Neural-network predictions for materials that may not exist (not calculations)

| formula | space group | theory | distance to the next valence band [eV] |
|---|---|---|---|
| monoclinic Cs2(OH)Cl | P2_1/m | ML-r2SCAN+rVV10 | 0.001 |
| hexagonal Lu2Cu2ThSe5 | P6_3 | ML-r2SCAN+rVV10 | 0.038 |
| NdNbO4 | P2/c | ML-r²SCAN | 0.121 |
| SrCaTa2S7 | Immm | ML-r²SCAN | 0.071 |
| Na4ThCr4O16 | I41/a | ML-r²SCAN | 0.000 |
| monoclinic KNbOI2Cl2 | C2 | ML-r2SCAN+rVV10 | 0.132 |
| triclinic ordered Cs1.75Na0.25AcScSe0.5S3.5 | P-1 | ML-r2SCAN+rVV10 | 0.005 |
| RbCaAlF6 | F222 | ML-r²SCAN | 0.003 |
| trigonal Na4Zr5O12 | P-3m1 | ML-r²SCAN | 0.102 |
| C5H9Al3FSb2O12P3 | P-1 | ML-r2SCAN+rVV10 | 0.028 |
| HgGa2Te4 | I-4 | ML-r2SCAN+rVV10 | 0.001 |
| triclinic InAsSe3O | P1 | ML-r2SCAN+rVV10 | 0.295 |